Calculated results with some random noise added

- m-ZrO₂, (Cl_O–Si_Zr) defect complex: approximate HSE binding energy Eb (neutral pair from neutral constituents, positive means attraction) 1.64 eV